These calculated values have been blurred a little, so none is exact

Compound; Space group; Case; Theory; Remark; Result
gallium nitride; No. 186; Sn diffusing interstitially, wurtzite, 4+ charge state; approximate hybrid DFT (HSE06); In r2SCAN a form with the displaced host atom further from the guest, or the host further rearranged, lies up to 0.5 eV below the lowest compact form; (0 0 1) in-plane migration barrier 2.22 eV
indium oxide; No. 206; Pt diffusing interstitially, bixbyite, 2+ charge state; approximate DFT (r2SCAN); r2SCAN's barrier changed by +0.32 eV from the smaller supercell to the larger, so it may not be converged in the cell's size; 3D migration barrier 1.22 eV
monoclinic ZrO2; P21/c; Ti on Zr's site next to interstitial F; approximate hybrid DFT (HSE06); "the host may rearrange around Ti_Zr–F_i(0); Ti_Zr–F_i can rearrange into a lower defect; the host may rearrange around F_i(0); F_i can rearrange into a lower defect"; E_bind (energy released on pairing) for Ti_Zr[0] + F_i[0] → (Ti_Zr–F_i)[0] 0.26 eV
carbon; No. 227; Sb diffusing interstitially, diamond-cubic, neutral charge state, unpaired electrons: 1; approximate DFT (r2SCAN); -; 3D migration barrier 5.56 eV
alpha-Al2O3; R-3c; Ga on Al's site next to a vacancy of Al; approximate hybrid DFT (HSE06); Ga_Al–v_Al can rearrange into a lower defect; (-2/-3) triple acceptor level above the valence band 1.19 eV
wurtzite aluminum nitride; -; Ti-C pair (TiAl–CN); approximate hybrid DFT (HSE06); -; E_bind (energy released on pairing) for C_N[-1] + Ti_Al[+1] → (C_N–Ti_Al)[0] 1.03 eV
2H-MoS2; P63/mmc; N on S's site next to N on S's site; approximate hybrid DFT (HSE06); -; E_bind (energy released on pairing) for neutral defects 0.39 eV
hafnium oxide; No. 29; F diffusing interstitially, polar orthorhombic, 1- charge state; approximate DFT (r2SCAN); -; migration energy along [1 0 0] 0.46 eV
HfZrO4; Pc; W on Hf's site next to Y on Zr's site, an ordered alloy; approximate hybrid DFT (HSE06); -; E_bind (energy released on pairing) for neutral defects 3.19 eV
β-gallium oxide; No. 12; Mg-Hf pair (MgGa–HfGa); approximate hybrid DFT (HSE06); -; E_bind (energy released on pairing) for Fermi level at the host's own trapped hole's level -0.19 eV
diamond cubic Si; Fd-3m; Se on Si's site next to Zn on Si's site; approximate hybrid DFT (HSE06); -; E_bind (energy released on pairing) for Se_Si[+2] + Zn_Si[-1] → (Se_Si–Zn_Si)[+1] 1.75 eV
diamond-cubic Ge; Fd-3m; Bi on Ge's site next to In on Ge's site; approximate hybrid DFT (HSE06); -; E_bind (energy released on pairing) for neutral defects 0.72 eV
zircon-type hafnium silicate; -; vacancy-P pair (VO–PSi); approximate hybrid DFT (HSE06); -; E_bind (energy released on pairing) for P_Si[+1] + Va_O[0] → (P_Si–Va_O)[+1] 1.33 eV
hexagonal boron nitride; -; vacancy-Be pair (VB–BeB); approximate hybrid DFT (HSE06); "Be_B–v_B(-3) may not be converged; Be_B–v_B can rearrange into a lower defect; v_B can rearrange into a lower defect"; E_bind (energy released on pairing) for Be_B[-1] + Va_B[-2] → (Be_B–Va_B)[-3] -0.96 eV
zinc blende gallium arsenide; No. 216; Zn-Cu pair (ZnGa–CuGa); approximate hybrid DFT (HSE06); -; E_bind (energy released on pairing) for Cu_Ga[0] + Zn_Ga[-1] → (Cu_Ga–Zn_Ga)[-1] -0.82 eV
tetragonal SrTiO3; I4/mcm; vacancy of O next to a vacancy of Sr; approximate hybrid DFT (HSE06); "sensitive to the host's soft mode; the perfect host can distort, which the reference lacks; the host may rearrange around v_Sr(0)"; E_bind (energy released on pairing) for neutral defects 5.49 eV
2H-tungsten diselenide; No. 194; P atom occupying a Se lattice site (PSe); approximate hybrid DFT (HSE06); -; (0/-1) acceptor level above the valence band 0.08 eV
sinoite (disilicon dinitride oxide); -; vacancy-Al pair (VO–AlSi); approximate hybrid DFT (HSE06); -; E_bind (energy released on pairing) for Al_Si[-1] + Va_O[0] → (Al_Si–Va_O)[-1] 0.56 eV
magnesium oxide; No. 225; H-H pair (H_i–H_i); approximate hybrid DFT (HSE06); -; E_bind (energy released on pairing) for H_i[-1] + H_i[+1] → (H_i–H_i)[0] 2.2 eV
silver; No. 225; Va_Ag-mediated Ta_Ag diffusion, fcc; approximate DFT (r2SCAN); The lowest form has the vacancy as far from the guest as the definition allows, so they may repel, and be kept together only by the definition; 3D migration barrier 0.73 eV
indium phosphide; No. 216; C diffusing interstitially, zinc-blende, 2+ charge state; approximate DFT (r2SCAN); -; 3D migration barrier 1.24 eV
SiC; P63mc; Se migration by the vacancy mechanism, 4H, on Si's site, paired with a vacancy of Si, charge +1, unpaired electrons: 1; approximate hybrid DFT (HSE06); -; (0 0 1) in-plane migration barrier 6.63 eV
wurtzite zinc oxide; -; zinc–oxygen divacancy (VZn–VO); approximate hybrid DFT (HSE06); -; E_bind (energy released on pairing) for neutral defects 3.91 eV
α-quartz SiO2; P3221; vacancy of O next to a vacancy of O; approximate hybrid DFT (HSE06); at or just beyond a band edge in HSE06; (-1/-2) double acceptor level above the valence band 7.71 eV